# Predictions of a model fitted to DFT (not calculations)

ML-r2SCAN meta-GGA run on Ca5Au3–germanium(111) interface finished: interface energy = -0.14 J/m²
an ML model of a learned potential run on Y2O3-SiO2-MgO-TiO2 glass (23.2 mol% SiO2, 20.3 mol% MgO and 11.6 mol% TiO2, balance Y2O3) finished: density = 4.46 g/cm³
ML-r2SCAN meta-GGA run on RhSe2 (C2/m) finished: plasma frequency = 1.38 eV
ML-r2SCAN+rVV10 with HSE06 band edges run on Fm-3m Ni(111) on R-3m NiBr2(0001) (remark: this method failed a lab check) finished: electron barrier = 1.04 eV
ML-r2SCAN meta-GGA run on NaBS2O8 (P2/c) finished: mean electron effective mass = 0.61 electron masses
ML-r2SCAN meta-GGA run on Sr2Mn2OS2F2 (I4/mmm) (remark: without LO-TO splitting) finished: highest zone-center phonon frequency = 434 cm⁻¹
ML-r2SCAN with hybrid band edges run on a-Lu0.8Hf0.2O1.6/silicon insulator-semiconductor interface (remark: a learned potential made the glass; this method failed a lab check) finished: electron barrier = 1.70 eV
ML-r2SCAN meta-GGA run on Ga13La (Fm-3c) finished: estimated band gap = 0.00 eV